Estimates from a network trained on simulations for possibly hypothetical materials:

With ML-r2SCAN+rVV10, we obtain for a film of R-3m RbHoSe2(10-14) on Pna21 BiInO3(010) (remark: this method failed a lab check) a work of separation of 0.97 J/m².
With ML-r2SCAN+rVV10, we obtain for a film of P4/nmm BiOI(001) on I-42d CuAlS2(101) (remark: this method failed a lab check) a work of separation of 0.18 J/m².
With ML-r2SCAN+rVV10, we obtain for a film of P63/mmc Ti2GaN(0001) on F-43m AlAs(110), fit 2 (remark: this method failed a lab check) a work of separation of 2.90 J/m².
With ML-r2SCAN+rVV10, we obtain for a film of Fm-3m NdSe(100) on P212121 GeF2(101) (remark: this method failed a lab check) a work of separation of 1.03 J/m².
Calculations on a film of Cmcm Ca3VN3(010) on Pbcm CaNb2O4(011) with ML-r2SCAN+rVV10 (remark: this method failed a lab check) yield a work of separation of 1.66 J/m².
With ML-r2SCAN+rVV10, we obtain for a film of I-43m Li3NbO4(110) on Fd-3m Ge(100) (remark: this method failed a lab check) a work of separation of 0.68 J/m².
With ML-r2SCAN+rVV10, we obtain for a film of I4/mmm In(101) on R-3m NaTmS2(10-14) (remark: this method failed a lab check) a work of separation of 0.51 J/m².
With ML-r2SCAN+rVV10, we obtain for Fm-3m Al(110) on P-43m Cu3TaSe4(100) (remark: this method failed a lab check) a work of separation of 0.91 J/m².
Calculations on a film of P-43n Ag3PO4(110) on P42/nmc Nb4O5(100) with ML-r2SCAN+rVV10 (remark: this method failed a lab check) yield a work of separation of 2.98 J/m².
Calculations on a film of Pm-3m LuMg(100) on Pm-3m SrTiO3(100) with ML-r2SCAN+rVV10 (remark: this method failed a lab check) yield a work of separation of 3.46 J/m².
Calculations on P63/mmc Cd(0001) on P-62m CaAgAs(10-10) with ML-r2SCAN+rVV10 (remark: this method failed a lab check) yield a work of separation of 1.24 J/m².
Calculations on a film of Ibam SiSe2(010) on P42/m PdS(110) with ML-r2SCAN+rVV10 (remark: this method failed a lab check) yield a work of separation of 0.24 J/m².
Calculations on a film of Cmce LaOS(201) on Pm-3m BaSnO3(110) with ML-r2SCAN+rVV10 (remark: this method failed a lab check) yield a work of separation of 1.61 J/m².
With ML-r2SCAN+rVV10, we obtain for Pbca HfO2(001) on F-43m AlP(100) (remark: this method failed a lab check) a work of separation of 1.93 J/m².
With ML-r2SCAN+rVV10, we obtain for a film of P4/mmm TiAl(110) on Pm-3m SrTiO3(110), fit 4 (remark: this method failed a lab check) a work of separation of 1.82 J/m².
Calculations on a film of Pnnm CaBr2(110) on P-3m1 CaMg2As2(10-11) with ML-r2SCAN+rVV10 (remark: this method failed a lab check) yield a work of separation of 0.31 J/m².
Calculations on Fm-3m Rb2Se(111) on C2/m Y2Si2O7(110) with ML-r2SCAN+rVV10 (remark: this method failed a lab check) yield a work of separation of 0.46 J/m².
Calculations on Pbcn MgTe2O5(001) on I4/mmm Gd2BiO2(001) with ML-r2SCAN+rVV10 (remark: this method failed a lab check) yield a work of separation of 2.76 J/m².
With ML-r2SCAN+rVV10, we obtain for a film of Fd-3m YNi2(100) on R-3c InF3(10-14) (remark: this method failed a lab check) a work of separation of 3.60 J/m².
With ML-r2SCAN+rVV10, we obtain for a film of P213 FeSi(100) on Fm-3m ZrO2(111), fit 2 (remark: this method failed a lab check) a work of separation of 1.43 J/m².
Calculations on a film of P4/nmm ZrSiSe(001) on P-4m2 InGaAs2(001) [zincblende (100)] with ML-r2SCAN+rVV10 (remark: this method failed a lab check) yield a work of separation of 0.40 J/m².
Calculations on a film of P63mc ZnO(11-20) on Cmcm HfGe2(010) with ML-r2SCAN+rVV10 (remark: this method failed a lab check) yield a work of separation of 2.52 J/m².
With ML-r2SCAN+rVV10, we obtain for P-3m1 Sb2Te(0001) on Pm-3m NdHg(110) (remark: this method failed a lab check) a work of separation of 1.43 J/m².
With ML-r2SCAN+rVV10, we obtain for a film of Fm-3m Co2FeAl(100) on I-42d AgGaSe2(110) (remark: this method failed a lab check) a work of separation of 2.23 J/m².